Estimates, from a fitted model

Columns: ML-estimated thermal conductivity [W/(m K)]; ML-estimated heat of formation [eV per atom]
Nd₃Al₅O₁₂ | 8 -3.62
Zr0.76Ti0.24CoSb | 12 -0.75
Tl₃InS₄ | 0.53 -0.45
PNiTe2 | 10 -0.21
CsCr₃NiTe₆ | 1.0 -0.48
Ba₂YAlSe₅ [#36] | 0.76 -1.97
VSb₃ [#204] | 3.9 -0.12
AuBr0.8Cl0.2 | 0.55 -0.09
LiBa₀.₂₅Eu₀.₇₅Bi [#216] | 1.8 -0.94
Na₃SmTlAlSe₅ | 0.57 -1.34
Gd₄Cu₃H₆O₁₂ | 3.3 -2.16
Sr₃InAs₃ | 1.2 -1.10
VAg₇S₆ [#7] | 0.32 -0.28
Sr2FeTe3 | 1.0 -1.28
InSnCd₃ | 41 -0.02
CuCrInS₄ | 1.9 -0.73
Cs₆HoCd₃Cl₁₅ | 0.55 -2.08
Cs₂La₂Cd₃Te₆Se | 0.47 -1.21
Eu0.01Yb0.99VO4 | 4.2 -3.14
Ca₀.₁₆Er₀.₈₄MnO₃ | 2.8 -3.03
Fe₂Ge₂O₇ | 8 -1.80
Si₃NiAs₄ | 7.3 -0.18
Rb₄GeSe₄ | 0.64 -1.18
Pr2CuRuO6 | 2.7 -2.43
Ge₀.₀₆Sn₂.₉₄As₄ | 6.4 -0.10
Cs₅Ti₂Cl₁₃ | 0.58 -2.11
Sr₂OsO₄ [#61] | 3.1 -2.36
Tl₃SbSe₃ | 0.32 -0.35
Na₃VSe₄ | 0.8 -1.00
GeMnS₃ | 2.7 -0.71
RbGdMgMo₃O₁₂ | 2.0 -2.49
CeGeO4 [I41/amd] | 8 -2.83